Rough figures, taken from calculations and perturbed at random

When C on interstitial sites [0] in BAs (zinc-blende, unpaired electrons: 2) is calculated with approximate r2SCAN (remark: If the spin changes on the way, to 0 unpaired electrons, the barrier in r2SCAN could be as low as 0.84 eV; If the spin changes on the way, to 0 unpaired electrons, the barrier in HSE06 could be as low as 0.78 eV), the kinetic barrier to long-range diffusion (in all three dimensions) is 0.84 eV.
We ran approximate HSE06 on the S_Si-F_i pair in diamond cubic Si and found that its thermodynamic +1/0 level above the valence band is 1.5 eV.
When Ga on the La site paired with a La vacancy in the -3 charge state in La2O3 (hexagonal) is calculated with approximate r2SCAN, the hopping barrier for long-range diffusion (within the (0 0 1) plane) is 1.74 eV.
We ran approximate HSE06 on one O atom in place of a host N atom immediately neighbouring the H_i defect in hexagonal GaN and found that its charge-neutral pair binding energy is 1.64 eV.
We ran approximate HSE06 on Ga on Si's site next to Sc on Si's site in 4H-SiC and found that its position of the -1/-2 level above the VBM is 1.1 eV.
When a nearest-neighbor pair of an extra, interstitial hydrogen atom and a Li_Mg substitution in rock-salt MgO is calculated with approximate HSE06, the thermodynamic charge transition level (0/-2) from the valence band is 5.07 eV.
We ran approximate HSE06 on Si on the Hf sublattice adjacent to substitutional Si on the Hf site in HfO2 [Pca21] (remark: the host may rearrange around Si_Hf–Si_Hf(+2)) and found that its binding energy (positive if they attract) (Si_Hf(+1) + Si_Hf(+1) → Si_Hf–Si_Hf(+2)) is 0.91 eV.
When Na_i [+1] in GeO2 (rutile) is calculated with approximate r2SCAN, the migration barrier (along [0 0 1]) is 0.74 eV.
When the Se_As-Si_As pair in zinc-blende GaAs [F-43m] is calculated with approximate HSE06, the charge-neutral pair binding energy is 2.24 eV.
We ran approximate HSE06 on the nearest-neighbour configuration of N at a site normally held by P and Si substituting for In in zinc-blende InP (remark: at or just beyond a band edge in HSE06) and found that its transition level for +1/0 relative to the VBM is 0.91 eV.
We ran approximate r2SCAN on vacancy-mediated Ni_Be (V_Be partner) [-2] in BeO [P63mc] (wurtzite, unpaired electrons: 2) and found that its diffusion barrier (within the (0 0 1) plane) is 1.82 eV.
We ran approximate HSE06 on an Al_Zr substitution paired with a Ge_Zr substitution in monoclinic ZrO2 [P21/c] and found that its location of ε(0/-1) above the valence band edge is 1.08 eV.